A fitted model's guesses for real and hypothetical materials (not simulated directly).

Calculations on CuAl2AsF14 [Imma] with ML-HSE06 with spin-orbit coupling yield an estimated bandgap energy of 3.97 eV.
Calculations on a molybdenum-on-yttrium antisite defect in Mo4Y2O15 [P21/c] with ML-r²SCAN with HSE06 band edges (remark: further charges may be stable) yield a (+1/0) donor level above the valence band of 3.22 eV.
With ML-r2SCAN, we obtain for MnTe [Pm-3n] (remark: without LO-TO splitting) a maximum zone-center phonon frequency (no LO-TO splitting) of 201 1/cm.
Calculations on Co4YLa2 [R-3m] with ML-r2SCAN yield a resistivity ρ at 300 K of 83 μΩ·cm.
Calculations on SrErCuS3 [Cmcm] (at 300 K) with ML-r2SCAN yield a lattice thermal conductivity κ_l in the absence of isotopic disorder of 2.43 W/mK.
Calculations on Rh2FeLa2 [Immm] with ML-r2SCAN yield an estimated bandgap energy of 0.00 eV.
Calculations on TiIr3 deposited on ZnO(10-10) with ML-r²SCAN with HSE06 band edges (remark: this method failed a lab check) yield a barrier height Φ_Bn of -0.13 eV.
Calculations on Nb3Sb2Te5 [Pm-3m] with ML-HSEsol yield a high-frequency dielectric constant of 20.3.
With an ML model of a dielectric-dependent hybrid + spin-orbit coupling, we obtain for the junction between La0.5Bi0.5Ga0.25Sc0.75O3 and Sr0.5Pb0.5HfO3, coherently strained to (001)-oriented SrTiO3 (remark: this method failed a lab check) a valence band lineup (La0.5Bi0.5Ga0.25Sc0.75O3 measured from Sr0.5Pb0.5HfO3) of 0.05 eV.
Calculations on the junction between In0.625Al0.1875Ga0.1875As and Al0.625Ga0.375As0.5Sb0.5, coherently strained to (001)-oriented In0.375Ga0.625P with ML-HSE06 + spin-orbit coupling (remark: this method failed a lab check) yield a valence band lineup (In0.625Al0.1875Ga0.1875As measured from Al0.625Ga0.375As0.5Sb0.5) of -0.28 eV.
With ML-r2SCAN, we obtain for Al2Ca5H [I4/mcm] an intraband plasma frequency of 2.32 eV.
With ML-r2SCAN, we obtain for MgH4N4O4 [C2] an effective hole mass of 5.7 m_e.
With ML-r²SCAN and r²SCAN+rVV10, we obtain for Ta2Cs4S11 [Cm] a static k value of 6.8.
Calculations on TaIrSr2O6 [Fm-3m] with ML-r2SCAN yield a bulk modulus B_0 of 200 GPa.
Calculations on the junction between AlAs0.125P0.75Sb0.125 and AlGaAs (6.25% Al), coherently strained to (001)-oriented Ge with ML-HSE06 + spin-orbit coupling (remark: this method failed a lab check) yield a conduction band lineup (Al0.0625Ga0.9375As measured from AlAs0.125P0.75Sb0.125) of 0.25 eV.
With ML-r²SCAN+U, we obtain for FeZnAs2O7 [P21/c] a bulk modulus B_0 of 95 GPa.
With ML-r2SCAN, we obtain for CuLa3GeS7 [P63] a high-frequency dielectric constant of 6.78.
Calculations on monolayer WSSe (S side down) on Ta(100) with ML-r²SCAN+rVV10 yield an unrelaxed separation energy per unit area of 2.42 J m⁻².
Calculations on the (101) surface of Sc5Sn2As [I4/mcm] with ML-r2SCAN yield a specific surface energy of 1.16 J m⁻².
Calculations on magnesium incorporated on the cadmium sublattice in Zn2CdNiTe4 [I-42m] with ML-DD-RSH-CAM (remark: further charges may be stable) yield a (+1/0) donor level above the valence band of 0.01 eV.
Calculations on the KAlF4(001)/ZnF2(100) interface with ML-r²SCAN+rVV10 (remark: this method failed a lab check) yield an ideal work of separation of 0.12 J m⁻².
With ML-DD-RSH-CAM, we obtain for a vacancy on the magnesium sublattice in Mg4OSeS2 [I-42m] (remark: further charges may be stable) a (0/-1) acceptor level above the valence band of 2.22 eV.
With ML-r2SCAN, we obtain for Hg in an hcp Co matrix (T = 400 K) a GB segregation free energy of -0.66 eV.
With ML-r2SCAN, we obtain for F in Al at 500 K a GB segregation free energy of -0.77 eV.